Surrogate-model predictions

Task: estimate the estimated HSE06 hybrid DFT result for the ($\mathrm{C_{Hf}}$ + $\mathrm{Ta_{Hf}}$) complex in monoclinic hafnia (P2$_{1}$/c).
Answer: pairing energy (neutral pair from neutral constituents, positive = bound) 0.96 eV